tetragonal ZrSiS(001)/cubic LaP(100) stack; ML-r2SCAN+rVV10 with HSE06 band edges (remark: this method failed a lab check); electron Schottky barrier -0.01 eV
Ti3SbSe3 (P6_3/m, hexagonal); ML-HSE06; predicted band-gap energy 0.00 eV
PdGeTeO6 (P312); ML-r2SCAN+U; B0 156 GPa
Ba4Al3Ge3O15 (P2_1/c, monoclinic), (010) surface, from the bulk band edges; ML-HSE06; ionization potential 6.45 eV